Surrogate-model predictions

{"compound": "R-3m KErS2(10-14)/F-43m AlSb(110)", "method": "surrogate r2SCAN+rVV10", "work per unit area to separate the interface into two free surfaces [J/m²]": 0.58}
{"compound": "Pm-3n Mo3Ge(100)/Fm-3m Ni(110)", "method": "surrogate r2SCAN+rVV10", "work per unit area to separate the interface into two free surfaces [J/m²]": 4.79}